Machine-learning estimates, not calculations

ML-predicted HSE06 run on monoclinic HfO2, complex of a F interstitial and an extra, interstitial K atom finished: binding energy (Fermi level at mid-gap) = 0.68 eV
ML-r2SCAN run on Al2O3 (space group R-3c), interstitial Sb diffusion, corundum, charge +3 finished: diffusion barrier = 2.93 eV
surrogate HSE06 run on 4H-SiC (space group P63mc), single In atom replacing Si paired with one O atom in an interstitial position at nearest-neighbour distance finished: binding energy with the Fermi level at the valence band's top = 0.91 eV